Estimated by a model fitted to DFT

At the ML-estimated HSE06 level, the B-S pair (BHf–SO) in monoclinic hafnia (remark: shallow levels aren't counted) shows a charge-state transition level (2−/3−) under the CBM of 0.16 eV.